# Learned estimates of DFT results for materials that may not exist (not first-principles results)

amorphous GeO$_{2}$-In$_{2}$O$_{3}$-SnO$_{2}$-WO$_{3}$ (21.4 mol% SnO$_{2}$, 19 mol% In$_{2}$O$_{3}$ and 8.3 mol% WO$_{3}$, balance GeO$_{2}$) was studied in ML-r2SCAN with HSE06's shift (remark: a learned potential made the glass; this method failed a lab check), where its predicted optical band gap E$_{g}$ from the Tauc plot equals 3.29 eV. ZrIr$_{2}$ on top of Cd$_{2}$SeTe(110) was studied in ML-r²SCAN, where its interfacial energy γ equals 0.89 J m⁻². a film of TiSi$_{3}$ on HfSiO$_{4}$ was studied in ML-r²SCAN (remark: a learned potential made the glass), where its rigid work of separation equals 0.98 J m⁻². The (10$\bar{1}$0) surface plane of LiAsO$_{2}$ (P6$_{3}$/mmc) was studied in ML-r²SCAN, where its ionization potential (IP) equals 5.56 eV. Within ML-r2SCAN+rVV10 with HSE06 band edges, Pnna BiNbO4(010) on P-4m2 AlInP2(001) [zincblende (100)] is found to have a hole barrier from BiNbO$_{4}$ into AlInP$_{2}$ of -2.04 eV. the Y(10$\bar{1}$0)–single-layer WSSe (Se side down) interface was studied in ML-r2SCAN+rVV10, where its unrelaxed W$_{sep}$ equals 1.39 J m⁻². La$_{4}$Y$_{2}$SiNiAg$_{2}$Ge$_{2}$ (P2$_{1}$/m) was studied in ML-r²SCAN, where its predicted electronic band gap equals 0.00 eV. CuTe$_{3}$As$_{2}$SeS (Pm) was studied in ML-HSE06, where its predicted electronic band gap equals 0.00 eV. Within ML-r²SCAN, Ta$_{6}$CrRu$_{5}$ (Cmmm) is found to have a G-modulus of 90 GPa. The (1 3 0) surface plane of Sc$_{7}$NiS$_{5}$ (Cmcm) was studied in ML-r2SCAN+rVV10, where its work function φ equals 3.11 eV. Within ML-r²SCAN, La$_{4}$Hf$_{3}$Mg$_{6}$Ti$_{8}$O$_{43}$ (C2/c) is found to have a predicted electronic band gap of 2.92 eV. Within ML-r²SCAN, Ba(ClO3)2 (Fdd2) is found to have a m$_{h}$ of 10.3 m_0. Within ML-r²SCAN, MgW2CN2 (P63/mmc) is found to have an enthalpy of formation of -0.69 eV atom⁻¹. Within ML-r2SCAN+rVV10 with HSE06 band edges, Mg on Y's site in BaYCuSe3 (Cmcm) (in the growth that favours it most) (remark: further charges may be stable) is found to have a formation energy (E$_{F}$ = E$_{g}$/2) of 0.05 eV. The (1 1 $\bar{1}$) surface plane of Na$_{3}$Fr(C$_{2}$O$_{4}$)$_{2}$ (P1) was studied in ML-r²SCAN, where its surface energy σ equals 0.28 J m⁻². BaYAgTe$_{2}$Se (Cmcm) (T/K = 300) was studied in ML-r2SCAN+rVV10, where its lattice contribution to thermal conductivity in the isotopically pure limit equals 1.89 W/m·K. a film of MgMo on ZrO$_{2}$ was studied in ML-r²SCAN (remark: a learned potential made the glass; this method failed a lab check), where its effective work function equals 3.56 eV. amorphous Mg$_{0.6}$Zn$_{0.32}$Ca$_{0.08}$O was studied in ML-r²SCAN (remark: a learned potential made the glass), where its DC dielectric constant equals 10.9. Within ML-r2SCAN+rVV10, amorphous Sb16S50La34 (remark: a learned potential made the glass) is found to have a Young's modulus (Y) of 44.3 GPa. amorphous Ge$_{0.91}$Zn$_{0.09}$O$_{1.91}$ was studied in ML-r2SCAN+rVV10 (remark: a learned potential made the glass), where its formation energy per atom equals -1.69 eV atom⁻¹. Within ML-r2SCAN+rVV10, orthorhombic RbO(011) with a L12 ThRh$_{3}$(100) overlayer (remark: this method failed a lab check) is found to have an interfacial work of separation of 0.81 J m⁻². Within ML-r²SCAN, Ca$_{4}$Y$_{2}$Ag$_{7}$Au$_{7}$ (P$\bar{4}$m2) is found to have an enthalpy of formation of -0.52 eV atom⁻¹. Within ML-r2SCAN+rVV10, TiO$_{2}$(100) [P4$_{2}$/mnm] with a cubic C(110) overlayer (remark: this method failed a lab check) is found to have an interfacial work of separation of 1.60 J m⁻². Within ML-r²SCAN, CaMn$_{6}$Ge$_{6}$ (P6/mmm) is found to have an electrical resistivity at 300 K of 68 μΩ-cm.